Estimated by a model fitted to DFT

ML-predicted HSE predicts that a La dopant on a Hf site paired with F at an interstitial site in m-hafnium oxide has an Eb ((La_Hf-F_i)^• formed from La_Hf^× + F_i^•, energy released on pairing) of 1.68 eV. ML-HSE predicts that Cu at an interstitial site paired with K at an interstitial site in ZB gallium arsenide has an Eb (neutral defects, energy released on pairing) of 0.59 eV. surrogate HSE predicts that an Al dopant on a Si site paired with Fe at an interstitial site in α-quartz silica (remark: shallow levels aren't counted) has an ε(+1/0) − Ev of 2.97 eV. surrogate HSE predicts that a C dopant on a Zr site paired with a Cl dopant on an O site in baddeleyite (zirconia) (remark: shallow levels aren't counted) has an ε(+1/−1) − Ev of 4.05 eV. estimated HSE gives a Cd dopant on a Ga site paired with H at an interstitial site in monoclinic gallium oxide an Eb (EF at midgap, energy released on pairing) of 0.69 eV. estimated HSE gives a Te dopant on a Si site paired with Mn at an interstitial site in 4H-silicon carbide (P63mc, #186) an Eb ((Te_Si-Mn_i)′ formed from Te_Si^× + Mn_i′, energy released on pairing) of 0.82 eV. surrogate HSE predicts that a substitutional N impurity paired with a substitutional Sr impurity in diamond cubic silicon (Fd-3m, #227) has an Eb (neutral defects, energy released on pairing) of 2.51 eV. ML-predicted HSE predicts that a P dopant on a Mg site paired with a Ti dopant on a Mg site in MgO (magnesium oxide) (Fm-3m, #225) has an Eb ((P_Mg-Ti_Mg)^× formed from P_Mg^× + Ti_Mg^×, energy released on pairing) of 1.17 eV. estimated r²SCAN gives La_i migration in ordered zinc-blende SiGe (F-43m, #216) (q=+1) a migration barrier of 1.57 eV. ML-HSE predicts that the Li–vacancy pair moving on the Al sublattice in θ-alumina (C2/m, #12) (q=-5) has a migration barrier of 2.25 eV. estimated HSE gives C_i migration in zinc-blende boron arsenide (F-43m, #216) (q=+2) a migration barrier of 1.22 eV. surrogate HSE gives Ga migration by the interstitial mechanism in WSe2 (P63/mmc) (bulk 2H, charge +3) a migration barrier of 1.23 eV. surrogate r²SCAN gives Zr_i migration in diamond-cubic carbon (Fd-3m, #227) (q=+2) a migration barrier of 2.81 eV. ML-HSE gives a K dopant on a Ga site paired with H at an interstitial site in hexagonal gallium nitride (remark: shallow levels aren't counted) an ε(+1/0) − Ev of 0.67 eV. ML-estimated HSE gives a Cd dopant on a B site paired with a Ge dopant on a B site in h-boron nitride (remark: shallow levels aren't counted) an ε(+1/0) − Ev of 0.98 eV. ML-estimated HSE predicts that C on O's site next to P on O's site in Si2N2O (Cmc21) has an Eb ((C_O-P_O)^× formed from C_O^× + P_O^×, energy released on pairing) of 1.32 eV. ML-HSE gives antisite Zn on the O sublattice paired with Co at an interstitial site in wurtzite zinc oxide (P63mc, #186) an Eb (neutral defects, energy released on pairing) of 0.86 eV. estimated HSE gives Ta_i migration in wurtzite aluminum nitride (P63mc, #186) (q=0) a migration barrier of 1.61 eV. surrogate HSE gives a La dopant on a Zr site paired with Cu at an interstitial site in HfZrO4 (HZO) (Pc, #7) (an ordered alloy) an Eb ((La_Zr-Cu_i)^• formed from La_Zr′ + Cu_i^••, energy released on pairing) of 0.45 eV. ML-estimated HSE predicts that a Ca dopant on a Sn site paired with Cl at an interstitial site in cassiterite (tin dioxide) has an Eb ((Ca_Sn-Cl_i)^• formed from Ca_Sn^× + Cl_i^•, energy released on pairing) of 1.47 eV. ML-predicted HSE predicts that C_i migration in zinc-blende cadmium telluride (F-43m, #216) (q=+2) has a migration barrier of 0.97 eV.